Estimated by a model fitted to DFT

Cu at an interstitial site immediately neighbouring one Ge atom in place of a host Si atom in 3C-SiC was studied in surrogate HSE06, where its binding energy with the Fermi level at mid-gap equals 0.08 eV. Within ML-HSE06, a Cu_i interstitial paired with an extra, interstitial Fe atom in bulk 2H-MoS2 is found to have a binding energy when E_F lies at mid-gap of 0.13 eV. Within ML-predicted r2SCAN, N-site S with an adjacent N vacancy in charge state 0 in Si2N2O (space group Cmc21) (orthorhombic) is found to have a migration energy of 4.77 eV. Within estimated HSE06, Re on the La sublattice and interstitial Cl on neighbouring sites in hexagonal La2O3 (space group P-3m1) is found to have a pair binding energy for a Fermi level at mid-gap of 1.14 eV. Within estimated HSE06 hybrid DFT, vanadium migration by the interstitial mechanism in SiGe (space group F-43m) (ordered zinc-blende, charge +2) is found to have a migration barrier of 1.53 eV. Mg on the Ti sublattice immediately neighbouring C on the O sublattice in anatase (TiO2) was studied in ML-HSE06 (remark: shallow levels aren't counted), where its +2/0 level below the conduction band minimum equals 0.21 eV. Within ML-predicted HSE06, the nearest-neighbour configuration of a single O atom replacing F and a vacancy on the F sublattice in alpha-CaF2 (remark: shallow levels aren't counted) is found to have a 0/-1 level, VBM-referenced of 8.58 eV. C on Se's site next to Ti on W's site in 2H-WSe2 was studied in surrogate HSE06 (remark: shallow levels aren't counted), where its ε(0/-1) above the valence band maximum equals 0.23 eV. Within surrogate HSE06, Cr at an interstitial site immediately neighbouring the O interstitial in beta-Ga2O3 (space group C2/m) is found to have a fixed-charge binding energy (q = +1) of 1.38 eV. Fe in interstitial configuration in charge state +3 in BeO (wurtzite) was studied in ML-estimated r2SCAN, where its diffusion barrier equals 1.81 eV. Br migration by the vacancy mechanism in BN (space group F-43m) (zinc-blende, on N's site, paired with a vacancy of N, charge -1) was studied in ML-estimated r2SCAN, where its migration energy equals 7.21 eV. A nearest-neighbor pair of a Na atom at an interstitial site and Si in place of one Y atom in cubic Y2O3 (space group Ia-3) was studied in ML-estimated HSE06, where its pair binding energy (Si_Y(-2) + Na_i(-1) → Si_Y–Na_i(-3)) equals 1.42 eV. The Al_Si-Y_Zr complex in zircon-type ZrSiO4 was studied in estimated HSE06, where its binding energy when E_F lies at mid-gap equals -0.38 eV. A nearest-neighbor pair of a N atom at an interstitial site and Cl replacing a N atom in alpha-GaN was studied in surrogate HSE06, where its pair binding energy at total charge +1 equals 1.62 eV. Within estimated HSE06, one N atom in place of a host P atom and Hf on the Ga sublattice side by side in zinc-blende GaP (space group F-43m) is found to have a binding energy (positive if they attract) (Hf_Ga(+1) + N_P(0) + 2 e⁻ → Hf_Ga–N_P(-1)) of 0.58 eV. The Sn_C-Ni_i pair in diamond was studied in estimated HSE06, where its binding energy associated with Sn_C(0) + Ni_i(+1) → Sn_C–Ni_i(+1) equals 0.38 eV. Within ML-HSE06, C on Al's site next to Si on N's site in wurtzite AlN is found to have a binding energy (positive if they attract) (C_Al(+1) + Si_N(+3) → C_Al–Si_N(+4)) of 2.82 eV. An interstitial Hf atom paired with a single W atom replacing Hf at nearest-neighbour distance in monoclinic HfO2 was studied in surrogate HSE06 (remark: shallow levels aren't counted), where its ε(+5/+4) measured down from the conduction band edge equals 3.37 eV. Within ML-estimated HSE06, Ba on Sn's site next to interstitial Cl in rutile SnO2 (space group P42/mnm) (remark: shallow levels aren't counted) is found to have a 0/-1 thermodynamic level below the CBM of 1.56 eV. The N-on-P substitution with the P monovacancy as its nearest neighbour in zinc-blende InP was studied in surrogate HSE06, where its binding energy at E_F = mid-gap equals 0.14 eV. Within surrogate r2SCAN, Ge_Zn with a neighbouring V_Zn [0] in ZnO (wurtzite) is found to have a migration energy of 1.65 eV. Within surrogate HSE06, the interstitial Ta atom carrying total charge +1 in zinc-blende AlAs is found to have a diffusion barrier of 1.73 eV. Within ML-r2SCAN, bismuth hopping via vacancies in TiC (space group Fm-3m) (rock-salt, on C's site, paired with a vacancy of C) is found to have a kinetic barrier to long-range diffusion of 5.39 eV. Within ML-predicted HSE06, the nearest-neighbour configuration of Sr occupying one Zr site and a single In atom replacing Zr in monoclinic ZrO2 is found to have a pair binding energy for a Fermi level at mid-gap of -0.23 eV.